Crystal	Space group	Method	Remark	Result
Li₂Au₂GeS₆	Cc	ML-r2SCAN meta-GGA	-	predicted energy gap 1.63 eV
ordered AlAs₀.₅P₀.₅	P3̄	ML-r2SCAN, quasi-harmonic to first order	-	average linear CTE at 300 K (r2SCAN) 4.1 ×10⁻⁶ K⁻¹
crystalline W3ZrC4 on amorphous ZrO2 with 2 O/nm² between them	-	ML-r2SCAN meta-GGA	a learned potential made the glass; this method failed a lab check	effective work function 4.56 eV
monolayer α-In2Se3 (octahedral In down) on Pd(100)	-	ML-r2SCAN+rVV10 with HSE06 band edges	this method failed a lab check	n-SBH -0.15 eV